Values estimated by a neural network

| formula | method | remark | work of separation [J/m²] |
|---|---|---|---|
| PtF₂ (2L) | ML-r²SCAN+rVV10 | this method failed a lab check | 0.338 |
| bilayer MnNi2Se4 | ML-r²SCAN+rVV10 | this method failed a lab check | 0.455 |
| ZrNbS₄ (2L) | ML-r²SCAN+rVV10 | this method failed a lab check | 0.328 |
| bilayer TaSe2 | ML-r²SCAN+rVV10 | this method failed a lab check | 0.359 |
| ScAgP₂Te₆ (2L) | ML-r²SCAN+rVV10 | this method failed a lab check | 0.283 |
| FeC₂N₂S₂ (2L) | ML-r²SCAN+rVV10 | this method failed a lab check | 0.217 |
| MgGa₂Se₄ (2L) | ML-r²SCAN+rVV10 | this method failed a lab check | 0.246 |
| LaAt₂ (2L) | ML-r²SCAN+rVV10 | this method failed a lab check | 0.216 |
| In₂Si₅ (2L) | ML-r²SCAN+rVV10 | this method failed a lab check | 0.370 |
| NbIrSe₄ (2L) | ML-r²SCAN+rVV10 | this method failed a lab check | 0.352 |
| Ac₂CCl₂ (2L) | ML-r²SCAN+rVV10 | this method failed a lab check | 0.249 |
| CdPSe₃ (2L) | ML-r²SCAN+rVV10 | this method failed a lab check | 0.249 |
| ThNb₃ (2L) | ML-r²SCAN+rVV10 | this method failed a lab check | 0.407 |
| La₂SeI₂ (2L) | ML-r²SCAN+rVV10 | this method failed a lab check | 0.206 |
| bilayer GeAs2 | ML-r²SCAN+rVV10 | this method failed a lab check | 0.319 |
| Sc₂Te₃ (2L) | ML-r²SCAN+rVV10 | this method failed a lab check | 0.290 |